Estimates for ideal, clean interfaces

crystal; theory; remark; result
hexagonal ZrTe(11-20) on a tetragonal RuO2(110) substrate; surrogate r²SCAN+rVV10; -; ideal work of separation (W_sep) 3.8 J/m^2
orthorhombic Ni2Si(001) on a tetragonal Zr5Te4(110) substrate; surrogate r²SCAN+rVV10; -; ideal work of separation (W_sep) 1.9 J/m^2
Im-3m K(110) on Fd-3m ZrW2(110); surrogate r²SCAN+rVV10; -; ideal work of separation (W_sep) 1.1 J/m^2
Fd-3m HfW2(110) on P-421c Pd4Se(100); surrogate r²SCAN+rVV10; -; ideal work of separation (W_sep) 5.1 J/m^2
Fm-3m Al(111) on Pm-3m BaMoO3(111); surrogate r²SCAN+rVV10; -; ideal work of separation (W_sep) 2.4 J/m^2
tetragonal RuO2(101) on a trigonal Mg3Sb2(0001) substrate; surrogate r²SCAN+rVV10; this method failed a lab check: work of separation; ideal work of separation (W_sep) 1.7 J/m^2
cubic Fe3Al(100) on a cubic Li2S(111) substrate; surrogate r²SCAN+rVV10; this method failed a lab check: work of separation; ideal work of separation (W_sep) 1.1 J/m^2
cubic Au(100) on a cubic PbSe(111) substrate; surrogate r²SCAN+rVV10; this method failed a lab check: work of separation; ideal work of separation (W_sep) 0.7 J/m^2
orthorhombic SrRuO3(010) on a tetragonal NdOBr(001) substrate; surrogate r²SCAN+rVV10; this method failed a lab check: work of separation; ideal work of separation (W_sep) 0.7 J/m^2
Sb(0001) on TiN(001) (rock salt structure); surrogate r²SCAN+rVV10; this method has passed no lab check, and failed one on pairs that react; separation work 0.7 J/m^2
Ce(001) on NbN(110) (rock salt structure); surrogate r²SCAN+rVV10; this method has passed no lab check, and failed one on pairs that react; separation work 3.5 J/m^2
Pd(001) on N-ended TaN(0001) (tungsten carbide structure); surrogate r²SCAN+rVV10; this method has passed no lab check, and failed one on pairs that react; separation work 2.6 J/m^2
Fm-3m Au(100) on Pnma PtGe(011); surrogate r²SCAN+rVV10; -; ideal work of separation (W_sep) 2.1 J/m^2
cubic SrS(100) on an orthorhombic PbBi2S4(001) substrate; surrogate r²SCAN+rVV10; -; ideal work of separation (W_sep) 0.4 J/m^2
cubic Ta(110) on a trigonal MgI2(0001) substrate; surrogate r²SCAN+rVV10; this method failed a lab check: work of separation; ideal work of separation (W_sep) 0.3 J/m^2
hexagonal WN(10-10) on an orthorhombic SiSe2(010) substrate; surrogate r²SCAN+rVV10; this method failed a lab check: work of separation; ideal work of separation (W_sep) 0.4 J/m^2
cubic SnTe(111) on a tetragonal TlSe(100) substrate; surrogate r²SCAN+rVV10; -; ideal work of separation (W_sep) 0.3 J/m^2
P63/mmc MnTe(0001) on Fm-3m PbS(100); surrogate r²SCAN+rVV10; -; ideal work of separation (W_sep) 0.3 J/m^2
hexagonal Ta5N6(0001) on a tetragonal HgI2(001) substrate; surrogate r²SCAN+rVV10; this method failed a lab check: work of separation; ideal work of separation (W_sep) 1.9 J/m^2
C2/m TaAs2(20-1) on Pnma Cs2S(001); surrogate r²SCAN+rVV10; this method failed a lab check: work of separation; ideal work of separation (W_sep) 0.6 J/m^2
TiO2(101) (P42/mnm) on a tetragonal La2Pd2O5(100) substrate; surrogate r²SCAN+rVV10; -; ideal work of separation (W_sep) 1.6 J/m^2
tetragonal ZnGeAs2(110) on a cubic SrCl2(110) substrate; surrogate r²SCAN+rVV10; -; ideal work of separation (W_sep) 0.3 J/m^2
Pm-3m LiTl(110) on P4/mmm TiAl(001); surrogate r²SCAN+rVV10; -; ideal work of separation (W_sep) 2.6 J/m^2
Fddd TiGe2(010) on P4/nmm ZrSiSe(001); surrogate r²SCAN+rVV10; -; ideal work of separation (W_sep) 0.6 J/m^2
tetragonal BaNb7O9(001) on a tetragonal TiAl(101) substrate; surrogate r²SCAN+rVV10; -; ideal work of separation (W_sep) 1.6 J/m^2
cubic Pd(110) on an orthorhombic V3B4(110) substrate; surrogate r²SCAN+rVV10; -; ideal work of separation (W_sep) 4.2 J/m^2
cubic PdAs2(111) on a cubic Al(100) substrate; surrogate r²SCAN+rVV10; -; ideal work of separation (W_sep) 2.2 J/m^2
tetragonal In(101) on a tetragonal AgYTe2(001) substrate; surrogate r²SCAN+rVV10; this method failed a lab check: work of separation; ideal work of separation (W_sep) 0.5 J/m^2
Bi(0001)/polar orthorhombic hafnia-structured ZrO2(100) interface; surrogate r²SCAN+rVV10; this method failed a lab check: a work of adhesion's change between two substrates; separation work 0.4 J/m^2
hexagonal NiSb(0001) on an orthorhombic OsP2(001) substrate; surrogate r²SCAN+rVV10; this method failed a lab check: work of separation; ideal work of separation (W_sep) 3.1 J/m^2
orthorhombic ZrSi2(010) on a rhombohedral RbLuSe2(0001) substrate; surrogate r²SCAN+rVV10; this method failed a lab check: work of separation; ideal work of separation (W_sep) 0.4 J/m^2
orthorhombic ScAlO3(110) on a hexagonal AlN(10-10) substrate; surrogate r²SCAN+rVV10; -; ideal work of separation (W_sep) 2.5 J/m^2